These calculated values have been blurred a little, so none is exact

approximate HSE06 run on 4H-SiC, nearest-neighbor pair of a Si_C substitution and Cl in place of one C atom finished: binding energy with pair and constituents neutral = -0.28 eV
approximate HSE06 run on h-BN (P63/mmc), Al_B-Al_B complex (remark: Al_B–Al_B(-1) has rearranged away from the named sites) finished: fixed-charge binding energy for Al_B(-1) + Al_B(0) → Al_B–Al_B(-1) = 1.4 eV
approximate HSE06 run on diamond cubic Si (Fd-3m), nearest-neighbor pair of a tellurium atom occupying a silicon site and gallium substituting for silicon finished: binding energy of the complex formed via Ga_Si(-1) + Te_Si(+1) → Ga_Si–Te_Si(0) = 1.34 eV
approximate HSE06 run on wurtzite AlN (P63mc), one H atom in an interstitial position and Ge on the Al sublattice on neighbouring sites finished: binding energy when E_F lies at the valence band's top = -0.35 eV
approximate HSE06 run on HfO2 (Pca21), Si on Hf's site next to Sr on Hf's site (remark: the host may rearrange around Si_Hf–Sr_Hf(0)) finished: reaction energy gain for Si_Hf(0) + Sr_Hf(0) → Si_Hf–Sr_Hf(0) = 1.48 eV
approximate HSE06 run on Hf0.5Zr0.5O2 in hafnia's polar orthorhombic form, with Hf and Zr in alternate (001) planes, Al_Zr-Ta_Hf complex (remark: some electrons of Al_Zr–Ta_Hf(-4) may be the host's own; some electrons of Ta_Hf(-3) may be the host's own) finished: binding energy (positive if they attract) (Al_Zr(-1) + Ta_Hf(-3) → Al_Zr–Ta_Hf(-4)) = -0.29 eV
approximate HSE06 run on alpha-quartz SiO2, Na_i defect immediately neighbouring Al substituting for Si finished: binding energy for all-neutral constituents = 7.07 eV